Rough figures, taken from calculations and perturbed at random

According to approximate r²SCAN, Ru diffusing interstitially in orthorhombic N₂OSi₂ (+1 charge state, unpaired electrons: 3) has a migration barrier (along [0 0 1]) of 0.3 eV. At the approximate HSE06 level, Al diffusing interstitially in 3C-CSi (+3 charge state) shows a migration barrier (in all three dimensions) of 2.84 eV. At the approximate r²SCAN level, Ta migration by the vacancy mechanism in TiO2 (I41/amd) (anatase, on Ti's site, paired with a vacancy of Ti, charge -3) (remark: The r2SCAN search in 96 sites also met a path whose top is at only about 2.3 eV) shows a migration barrier (along [1 0 0]) of 3.02 eV. According to approximate r²SCAN, S migration by the vacancy mechanism in La2O3 (P-3m1) (hexagonal, on O's site, paired with a vacancy of O, charge 0) (remark: At the highest saddle the closed shell isn't the lowest electronic state; In r2SCAN a state with 2 unpaired electrons is lower at the lowest form or the saddle, and no path was calculated in it) has a migration barrier (within the (0 0 1) plane) of 2.89 eV. According to approximate HSE06, As diffusing interstitially in wurtzite BeO (-1 charge state) has a migration barrier (in all three dimensions) of 1.08 eV. At the approximate r²SCAN level, In migration by the interstitial mechanism in C (Fd-3m) (diamond-cubic, charge +1) (remark: In r2SCAN a form with the displaced host atom further from the guest, or the host further rearranged, lies up to 0.6 eV below the lowest compact form; At the highest saddle the closed shell isn't the lowest electronic state; If the spin changes on the way, to 2 unpaired electrons, the barrier in r2SCAN could be as low as 4.68 eV; If the spin changes on the way, to 2 unpaired electrons, the barrier in HSE06 could be as low as 4.81 eV) shows a migration barrier (in all three dimensions) of 4.8 eV. At the approximate HSE06 level, N-vacancy-assisted migration of N-site C in AlN (neutral) shows a migration barrier (within the (0 0 1) plane) of 5.3 eV. According to approximate HSE06, Sn migration by the interstitial mechanism in ZrSiO4 (I41/amd) (zircon-type, charge 0) has a migration barrier (along [0 0 1]) of 0.62 eV. At the approximate HSE06 level, Br migration by the interstitial mechanism in GeO2 (P3121) (α-quartz, charge +1) shows a migration barrier (along [0 0 1]) of 0.97 eV. According to approximate HSE06, Au diffusing interstitially in GaP (+1 charge state) has a migration barrier (in all three dimensions) of 0.37 eV. At the approximate r²SCAN level, H diffusing interstitially in NTi shows a migration barrier (in all three dimensions) of 0.37 eV. According to approximate r²SCAN, Al-vacancy-assisted migration of Al-site Mg in Al has a migration barrier (in all three dimensions) of 0.86 eV. According to approximate r²SCAN, Ta-vacancy-assisted migration of Ta-site Co in WC-type NTa has a migration barrier (within the (0 0 1) plane) of 2.99 eV. According to approximate HSE06, Se migration by the vacancy mechanism in GaAs (F-43m) (zinc-blende, on As's site, paired with a vacancy of As, charge -2) has a migration barrier (in all three dimensions) of 3.26 eV. According to approximate HSE06, Li migration by the vacancy mechanism in MgO (Fm-3m) (rock-salt, on Mg's site, paired with a vacancy of Mg, charge -3) (remark: The guest and the vacancy have formal charges of one sign, so they may repel, and be kept together only by the definition) has a migration barrier (in all three dimensions) of 1.56 eV. According to approximate r²SCAN, Ni diffusing interstitially in Si (neutral) has a migration barrier (in all three dimensions) of 0.32 eV.